Estimates, from a fitted model

# ML-estimated modulus of rigidity [GPa]; ML-estimated Young's modulus [GPa]; ML-estimated formation enthalpy [eV per atom]; ML-estimated volume per atom [Å^3]
LaMg3W2N7 | 71 179 -1.0 13.1
DyNi0.296Co0.444Bi1.76 | 30.2 79 -0.55 25
Al0.9Si0.1 | 31.8 87 -0.05 16.4
Fe3Si3S12Rh2 | 34.0 88 -0.65 18.5
Ba2Li3InO7 | 40.1 100 -2.1 13.2
SiZnSb2 | 33.2 83 -0.06 27
BaMn2 | 16.0 39.9 0.10 25
Sr3RbAg5S6 | 23.2 59 -1.1 23
Ni3Ge4 | 60 161 -0.27 14.1
MnCo4GeB2 | 98 253 -0.31 9.9
SrBaO2 | 45.4 116 -2.9 19.0
ZrMn2O4 | 60 151 -2.8 12.0
SnIn6Se10 [P3221] | 13.9 36.2 -0.60 28
Ce0.97La0.03O1.99 | 82 218 -3.8 13.4
HoTaGe [P4/nmm] | 54 143 -0.68 20
Dy3.14CoMg1.86 | 23.2 61 -0.19 25
Nb0.088Al0.8Co6.32W0.792 [Pm-3m, No. 221] | 96 254 -0.09 11.6
ReScCr2O8 | 94 239 -2.4 10.5
Ni4Sb9.26Sn2.74 | 40.2 104 -0.22 23
Sr3AlTl | 12.7 32.0 -0.34 37
Ta2NiAu | 76 210 -0.23 15.8
Cr6Ni5 | 96 248 0.00 11.7
Si0.05Sn0.95 | 19.9 54 -0.01 30
Mg2Si0.49Sn0.425Ge0.075Bi0.01 [Fm-3m, No. 225] | 40.1 90 -0.26 23
Si0.7Se0.3 | 26.1 64 -0.25 22
NaSe5Zr2 | 18.2 46.5 -1.5 25
Ni0.2Pt0.8 | 82 221 -0.03 14.3
RbNaAlF5 | 21.9 53 -3.5 14.6
Ca2Sn7S16 | 21.0 53 -0.77 23
Sr0.92Ni4P3.3Sn8.7 [Im-3] | 45.2 117 -0.39 19.9
P2S3 | 11.0 27.0 -0.25 23
Ga6SiO11 | 74 197 -2.4 10.9